non-crystalline K0.82Zr0.18O0.55N0.15 by ML-DFT-r2SCAN (remark: a learned potential made the glass) => static dielectric constant 12
non-crystalline N59Zr35C6 (2.691 g/cm3) by ML-DFT-r2SCAN (remark: a learned potential made the glass) => static dielectric constant 23
non-crystalline Sn0.45Zn0.37In0.18O1.54 by ML-DFT-r2SCAN (remark: a learned potential made the glass) => static dielectric constant 15
amorphous Hf72K23Al5 oxide by ML-DFT-r2SCAN (remark: a learned potential made the glass) => static dielectric constant 15
amorphous Ga14Ge15S57Se14 by ML-DFT-r2SCAN (remark: a learned potential made the glass) => static dielectric constant 8
amorphous Ag40Si34Se26 by ML-DFT-r2SCAN (remark: a learned potential made the glass) => static dielectric constant 18
non-crystalline Zr0.71Hf0.16Si0.13O1.58N0.28 by ML-DFT-r2SCAN (remark: a learned potential made the glass) => static dielectric constant 22
amorphous B54N39Ti7 at 3.114 g/cm³ by ML-DFT-r2SCAN (remark: a learned potential made the glass) => static dielectric constant 12